Neural-network predictions for known or invented materials (not calculations).

According to ML-r2SCAN+rVV10 with HSE06 band edges, tetragonal ZrO₂ (100) contacted by monoclinic HfTe₃ (001) (remark: this method failed a lab check) has a barrier height ΦBn of 3.9 eV. At the ML-r2SCAN+rVV10 with HSE06 band edges level, Pm-3m ScRh3(110) on C2/m MgMoO4(110) (remark: this method failed a lab check) shows a barrier height ΦBn of 1.0 eV. According to ML-r2SCAN+rVV10 with HSE06 band edges, Fm-3m PtIn2(111) on R-3m GeSb2Te4(0001) (remark: this method failed a lab check) has a barrier height ΦBn of -0.1 eV. At the ML-r2SCAN+rVV10 with HSE06 band edges level, P4/nmm CuMnAs(001) on P-3m1 Mg3Nb6O11(0001) (remark: this method failed a lab check) shows a barrier height ΦBn of 0.6 eV.